1. Pnma SrGd2O4(001) on P3121 Te(10-10): ML-r²SCAN+rVV10 with HSE06 band edges (remark: 4f levels left out) valence band offset of SrGd₂O₄ with respect to Te -2.1 eV
2. cubic zinc sulfide (110) on top of orthorhombic antimony selenide (100): ML-r²SCAN+rVV10 with HSE06 band edges valence band offset of ZnS with respect to Sb₂Se₃ -0.6 eV
3. P-3m1 MgO2H2(0001) on P-4m2 InGaP2(100) [zincblende (110)]: ML-r²SCAN+rVV10 with HSE06 band edges valence band offset of MgO₂H₂ with respect to InGaP₂ -0.5 eV
4. cubic potassium chloride (110) on top of orthorhombic magnesium tetraboride (101), fit 3: ML-r²SCAN+rVV10 with HSE06 band edges valence band offset of KCl with respect to MgB₄ -5.1 eV
5. rhombohedral La₄Ti₃O₁₂ (101̄4) on top of cubic indium phosphide (100), fit 2: ML-r²SCAN+rVV10 with HSE06 band edges valence band offset of La₄Ti₃O₁₂ with respect to InP -2.7 eV
6. Cmcm CaSO4(100) on C2/m Gd3BiO3(001): ML-r²SCAN+rVV10 with HSE06 band edges (remark: 4f levels left out) valence band offset of CaSO₄ with respect to Gd₃BiO₃ -6.5 eV
7. tetragonal Ba₂ZnN₂ (001) on top of orthorhombic scandium aluminate (001), fit 2: ML-r²SCAN+rVV10 with HSE06 band edges valence band offset of Ba₂ZnN₂ with respect to ScAlO₃ 4.0 eV
8. hexagonal gallium nitride (0001)A on top of orthorhombic TaVO₅ (010): ML-r²SCAN+rVV10 with HSE06 band edges valence band offset of GaN with respect to TaVO₅ 0.7 eV
9. tetragonal Ba₂ZrO₄ (001) on top of orthorhombic thallium iodide (010): ML-r²SCAN+rVV10 with HSE06 band edges valence band offset of Ba₂ZrO₄ with respect to TlI -0.7 eV
10. orthorhombic Ba₃P₄ (110) on top of monoclinic gallium(III) selenide (010): ML-r²SCAN+rVV10 with HSE06 band edges valence band offset of Ba₃P₄ with respect to Ga₂Se₃ 0.8 eV
11. Pnma CuSbS2(001) on P63mc AlN(10-10): ML-r²SCAN+rVV10 with HSE06 band edges valence band offset of CuSbS₂ with respect to AlN 1.7 eV
12. silica (001) (P4₁2₁2) on top of hexagonal BaAgSb (101̄0), fit 2: ML-r²SCAN+rVV10 with HSE06 band edges valence band offset of SiO₂ with respect to BaAgSb -5.2 eV
13. rhombohedral ZnPtF₆ (011̄2) on top of rhombohedral alumina (011̄2): ML-r²SCAN+rVV10 with HSE06 band edges valence band offset of ZnPtF₆ with respect to Al₂O₃ 0.1 eV
14. cubic potassium oxide (111) on top of orthorhombic AlGaN₂ (100) [wurtzite (11-20)]: ML-r²SCAN+rVV10 with HSE06 band edges valence band offset of K₂O with respect to AlGaN₂ 1.8 eV
15. cubic lithium chloride (100) on top of tetragonal strontium molybdate (001): ML-r²SCAN+rVV10 with HSE06 band edges valence band offset of LiCl with respect to SrMoO₄ 0.6 eV
16. cubic sodium fluoride (100) on top of trigonal zirconium disulfide (0001): ML-r²SCAN+rVV10 with HSE06 band edges valence band offset of NaF with respect to ZrS₂ -1.6 eV
17. cubic zinc sulfide (110) on top of cubic silicon (100): ML-r²SCAN+rVV10 with HSE06 band edges valence band offset of ZnS with respect to Si -1.6 eV
18. orthorhombic TcP₃ (100) on top of rhombohedral copper gallium oxide (011̄2): ML-r²SCAN+rVV10 with HSE06 band edges valence band offset of TcP₃ with respect to CuGaO₂ 0.5 eV
19. CdSb-type zinc monoarsenide (100) on top of hexagonal tungsten diselenide (0001): ML-r²SCAN+rVV10 with HSE06 band edges valence band offset of ZnAs with respect to WSe₂ -0.1 eV
20. cubic zinc selenide (100) on top of trigonal zirconium disulfide (0001): ML-r²SCAN+rVV10 with HSE06 band edges valence band offset of ZnSe with respect to ZrS₂ 1.2 eV
21. trigonal Ag₂BaS₂ (0001) on top of rhombohedral alumina (0001): ML-r²SCAN+rVV10 with HSE06 band edges valence band offset of Ag₂BaS₂ with respect to Al₂O₃ 1.3 eV
22. Cmce Ba2PdF6(100) on Fdd2 Sr3P4(110): ML-r²SCAN+rVV10 with HSE06 band edges valence band offset of Ba₂PdF₆ with respect to Sr₃P₄ -2.7 eV
23. P42/mnm ZnF2(101) on P63/mmc BN(0001): ML-r²SCAN+rVV10 with HSE06 band edges valence band offset of ZnF₂ with respect to BN -2.9 eV
24. rhombohedral barium hexafluorogermanate (112̄0) on top of cubic barium stannate (100): ML-r²SCAN+rVV10 with HSE06 band edges valence band offset of BaGeF₆ with respect to BaSnO₃ -3.5 eV